AlHf₄N₃ in P6₃/mmc, (10-10) face / ML-RPBE / E_ad of O using RPBE: -2.41 eV